All values below are estimates from a machine-learned model of what the named method would give, not calculations or measurements. Some random noise has been added.

The pair binding strength (energy by which the neutral pair lies below its separate neutral constituents) obtained with ML-estimated HSE06 for the 1NN complex of Ni at an interstitial site with an extra Zr atom between lattice sites in rock-salt MgO is 2.2 eV.
The predicted binding energy (energy released when two neutral defects form a neutral pair) for a pair of adjacent defects in Al2O3 (R-3c) comprising the Sc-on-Al substitution and the S interstitial, using ML-estimated HSE06, is about 1.5 eV.
For the binding energy (separated minus paired, all defects neutral) for a single Pd interstitial as a nearest neighbour of the Re_Ge substitutional defect in SiGe, ordered as zinc blende (the real alloy is random), the ML-estimated HSE06 value is about 1.40 eV.
Using ML-estimated HSE06, we find that the pair dissociation energy (energy needed to split the neutral pair into isolated neutral defects) for C with the Li_i defect sitting right next to the vanadium-on-C substitution is 1.4 eV.
Checked the ML-estimated HSE06 binding energy for Ni on the Sr sublattice next to the Y_Sr substitutional defect in SrTiO3 (remark: all defects neutral) and got 0.73 eV.
For the overall cluster binding energy (all species neutral, positive when more stable than the fully separated parts) of the vacancy-dopant cluster NGa3V in germanium, ML-estimated HSE06 yields about 3.1 eV.
Applied to Cl at an interstitial site attached to a vacancy with three N on neighbouring lattice sites in germanium, ML-estimated HSE06 gives the trap binding energy (last interstitial only, all species neutral, positive if trapped) as 4.12 eV.
The binding energy (separated minus paired, all defects neutral) that ML-estimated HSE06 assigns to Ca occupying one Mo site with Te on the S sublattice as its nearest neighbour in bulk 2H-MoS2 is about -0.1 eV.
In the case of the Ni interstitial and Cr on a host lattice site on neighbouring sites in germanium, the complex binding energy (sum of the two neutral formation energies minus that of the neutral pair) from ML-estimated HSE06 is 1.3 eV.
For a single Cl interstitial and the Hf interstitial in adjacent positions in the silicon lattice, we find the ML-estimated HSE06 binding energy (drop in energy from two distant neutral defects to one neutral pair) to be about 0.8 eV.
According to ML-estimated r2SCAN, the energy of segregation (dopant at the optimal interface site minus dopant in the semiconductor) for a single Zr interstitial sitting between the amorphous In0.8Nb0.2O1.7 film and the Si(001) surface (remark: an idealized interface; a learned potential made the glass) equals -4.5 eV.
For Mn at an interstitial site at the amorphous Nb2O5/Si(001) interface (remark: an idealized interface; a learned potential made the glass), we find the ML-estimated r2SCAN interface segregation energy to be -0.2 eV.
With exchange and correlation described by ML-estimated HSE06, the pair stabilization energy (energy saved by combining two neutral defects into a neutral complex) for cuprite Cu2O with the Au_i defect sitting right next to the Au interstitial is 1.4 eV.
The entry for a single Sb atom replacing Si at the SiGe(110) face beneath a layer of CoSi (FeSi type) (remark: an idealized interface) records the ML-estimated r2SCAN interfacial dopant segregation energy as -1.0 eV.
ML-estimated HSE06 neutral complex binding energy for a pair of adjacent defects in zircon, ZrSiO4 comprising an extra O atom between lattice sites and S at an interstitial site: 2.0 eV.
